Surrogate-model predictions

We ran ML-r2SCAN+rVV10 on an Ir4Si5(001)/PdHg(110) stack and found that its work of separation is 2.41 J/m².

We ran ML-r2SCAN+rVV10 on a ZrSi2(001)/IrO2(100) stack and found that its work of separation is 4.53 J/m².

We ran ML-r2SCAN+rVV10 on an InGaO3(10-12)/AgScO2(01-12) stack and found that its work of separation is 1.86 J/m².

When a Ni2Si(100)/NbC(100) stack is calculated with ML-r2SCAN+rVV10, the work of separation is 3.39 J/m².

We ran ML-r2SCAN+rVV10 on P-3m1 SiTe2(01-11) on Fm-3m Pb(111) and found that its work of separation is 0.48 J/m².

When Fd-3m YIr2(111) on Fd-3m C(111) is calculated with ML-r2SCAN+rVV10 (remark: this method failed a lab check: work of separation), the work of separation is 4.28 J/m².

We ran ML-r2SCAN+rVV10 on Zr(0001) on KBr(110) (rock salt structure) (remark: this method failed a lab check: a work of adhesion's change between two substrates) and found that its work of separation is 0.73 J/m².

We ran ML-r2SCAN+rVV10 on F-43m GaAs(111)B on P-3m1 MgBe2N2(0001) and found that its work of separation is 0.63 J/m².

We ran ML-r2SCAN+rVV10 on a Pd2Ge(11-21)/ZnSnSb2(110) stack (remark: this method failed a lab check: work of separation) and found that its work of separation is 1.42 J/m².

We ran ML-r2SCAN+rVV10 on a TiGa3(001)/ZnGa2O4(100) stack (remark: this method failed a lab check: work of separation) and found that its work of separation is 2.22 J/m².

We ran ML-r2SCAN+rVV10 on an As(0001)/InVO4(010) stack (remark: this method failed a lab check: work of separation) and found that its work of separation is 0.47 J/m².

When a Cr2AlC(0001)/Y3Ge5(010) stack is calculated with ML-r2SCAN+rVV10, the work of separation is 3.34 J/m².

When P2/c Lu2WO6(101) on Pca21 HfO2(110) is calculated with ML-r2SCAN+rVV10, the work of separation is 2.48 J/m².

We ran ML-r2SCAN+rVV10 on a Ti5Si4(001)/RbBr(110) stack (remark: this method failed a lab check: work of separation) and found that its work of separation is 0.62 J/m².

We ran ML-r2SCAN+rVV10 on P-62m Pt2Ge(10-11) on Pbcn V2C(111) and found that its work of separation is 4.38 J/m².

We ran ML-r2SCAN+rVV10 on P-3m1 Sm2O2S(0001) on Fm-3m TbN(100) and found that its work of separation is 1.03 J/m².

We ran ML-r2SCAN+rVV10 on the Co(0001)–Sn-terminated Ti2SnC(0001) interface (remark: this method has passed no lab check, and failed one on pairs that react) and found that its work of separation is 3.13 J/m².

We ran ML-r2SCAN+rVV10 on a RhSi(100)/MgTa2O6(100) stack (remark: this method failed a lab check: work of separation) and found that its work of separation is 0.9 J/m².

When a Nb3B2(110)/LaMg3(110) stack is calculated with ML-r2SCAN+rVV10, the work of separation is 3.21 J/m².

When a Ni3Si(110)/RhSi(110) stack is calculated with ML-r2SCAN+rVV10, the work of separation is 4.55 J/m².

We ran ML-r2SCAN+rVV10 on P63/mmc Cr2AlC(0001) on Pm-3m ScAl3(100) and found that its work of separation is 4.43 J/m².

When a RuB2(001)/CdTe(110) stack is calculated with ML-r2SCAN+rVV10 (remark: this method failed a lab check: work of separation), the work of separation is 1.55 J/m².

We ran ML-r2SCAN+rVV10 on a Ti(10-10)/hexagonal Si3N4(10-10) stack (remark: this method failed a lab check: work of separation) and found that its work of separation is 4.06 J/m².

When a Ni3N(10-11)/K(110) stack is calculated with ML-r2SCAN+rVV10, the work of separation is 1.31 J/m².

We ran ML-r2SCAN+rVV10 on a tetragonal PbTiO3(100)/NdOBr(001) stack and found that its work of separation is 0.5 J/m².

When an AgInO2(01-12)/monoclinic ZrO2(11-1) stack is calculated with ML-r2SCAN+rVV10, the work of separation is 1.52 J/m².

We ran ML-r2SCAN+rVV10 on Cmcm ScSi(010) on C2/m As2Te3(001) (remark: this method failed a lab check: work of separation) and found that its work of separation is 1.71 J/m².

We ran ML-r2SCAN+rVV10 on a V3Sn(100)/Mo5Ge3(100) stack and found that its work of separation is 4.09 J/m².

When a Ni2In3(0001)/In6S7(001) stack is calculated with ML-r2SCAN+rVV10 (remark: this method failed a lab check: work of separation), the work of separation is 1.11 J/m².

When a TaO2(100)/TiSi2(001) [Fddd] stack is calculated with ML-r2SCAN+rVV10, the work of separation is 1.83 J/m².

When Pnnm InS(010) on Pm-3m Na3OCl(110) is calculated with ML-r2SCAN+rVV10, the work of separation is 0.5 J/m².

We ran ML-r2SCAN+rVV10 on a BaMoO3(100)/NdPt2(100) stack and found that its work of separation is 2.57 J/m².